These calculated values have been blurred a little, so none is exact

HfSiO4 (I41/amd), complex of one Si atom in place of a host Hf atom and Al occupying one Si site at nearest-neighbour separation; approximate HSE06 (remark: Al_Si–Si_Hf can rearrange into a lower defect; the host may rearrange around Al_Si–Si_Hf(+2); the host may rearrange around Si_Hf(+2)); binding energy at E_F = the valence band's top: 0.71 eV
wurtzite GaN (P63mc), As_N-C_N complex; approximate HSE06 (remark: the host may rearrange around C_N(+3)); Fermi-level-dependent binding energy at the valence band's top: 1.37 eV
β-Si3N4, nearest-neighbour configuration of a single Ge atom replacing Si and a single Si atom replacing N; approximate HSE06 (remark: Ge_Si–Si_N can rearrange into a lower defect); binding energy (positive if they attract) (Fermi level at mid-gap): 1.65 eV
monoclinic HfO2, complex of Al on the Hf site and a Cu atom at an interstitial site; approximate HSE06; binding energy evaluated at the conduction band's bottom: 0.69 eV